formula & functional & remark & VBO (GaAs relative to In$_{0.375}$Al$_{0.625}$P) [eV] \\
\hline
GaAs/InAlP (In content 37.5%) heterojunction on a (001) In$_{0.25}$Al$_{0.75}$As substrate & ML-HSE06 with spin–orbit coupling & this method failed a lab check & 0.75 \\